## Fm-3m Ag(111) on Pnma PbBi2S4(001)
ML-r2SCAN+rVV10 with HSE06 band edges results
remark: this method failed a lab check
electron barrier height: -0.34 eV

## H-phase Ti₂AlN (0001)/orthorhombic Y₃GaO₆ (110) Schottky contact
ML-r2SCAN+rVV10 with HSE06 band edges results
remark: this method failed a lab check
electron barrier height: 1.17 eV

## hexagonal close-packed Os (101̄0)/bixbyite Lu₂O₃ (100) Schottky contact
ML-r2SCAN+rVV10 with HSE06 band edges results
remark: this method failed a lab check
electron barrier height: 2.47 eV

## I41md TaP(101) on I-42d AgAlTe2(110)
ML-r2SCAN+rVV10 with HSE06 band edges results
remark: this method failed a lab check
electron barrier height: 0.97 eV

## 3C-Ag (110)/trigonal GeO₂ (101̄1) Schottky contact
ML-r2SCAN+rVV10 with HSE06 band edges results
remark: this method failed a lab check
electron barrier height: 1.63 eV

## inverse perovskite Ti₃AlN (110)/tetragonal Ba₂ZrO₄ (001) Schottky contact
ML-r2SCAN+rVV10 with HSE06 band edges results
remark: this method failed a lab check
electron barrier height: 0.25 eV

## tetragonal Hf₃Te₂ (001)/tetragonal BaCu₂O₂ (101) Schottky contact
ML-r2SCAN+rVV10 with HSE06 band edges results
remark: this method failed a lab check
electron barrier height: 1.72 eV

## cubic FeNi₃ (100)/tetragonal MgF₂ (100) Schottky contact
ML-r2SCAN+rVV10 with HSE06 band edges results
remark: this method failed a lab check
electron barrier height: 2.72 eV

## P63/mmc Ti(0001) on P-4m2 AlInP2(100) [zincblende (110)]
ML-r2SCAN+rVV10 with HSE06 band edges results
remark: this method failed a lab check
electron barrier height: 0.82 eV

## Im-3m W(110) on Pnma LaInO3(001)
ML-r2SCAN+rVV10 with HSE06 band edges results
remark: this method failed a lab check
electron barrier height: 0.87 eV

## tetragonal NbAs (001)/B1 CdO (100) Schottky contact
ML-r2SCAN+rVV10 with HSE06 band edges results
remark: this method failed a lab check
electron barrier height: -1.07 eV

## rhombohedral LiPb (011̄2)/tetragonal Si₃Ge (112) [diamond structure (110)] Schottky contact
ML-r2SCAN+rVV10 with HSE06 band edges results
remark: this method failed a lab check
electron barrier height: 0.48 eV

## P63/mmc Nb4AlC3(0001) on Fm-3m HfO2(111)
ML-r2SCAN+rVV10 with HSE06 band edges results
remark: this method failed a lab check
electron barrier height: 1.37 eV

## orthorhombic NiSi (001)/orthorhombic Ag₃AsS₄ (110) Schottky contact
ML-r2SCAN+rVV10 with HSE06 band edges results
remark: this method failed a lab check
electron barrier height: 0.56 eV

## cubic Co₂MnSi (110)/orthorhombic BiTaO₄ (010) Schottky contact
ML-r2SCAN+rVV10 with HSE06 band edges results
remark: this method failed a lab check
electron barrier height: 2.04 eV

## I4/mcm Cr5B3(112) on Fm-3m K2PdCl6(111)
ML-r2SCAN+rVV10 with HSE06 band edges results
remark: this method failed a lab check
electron barrier height: 0.21 eV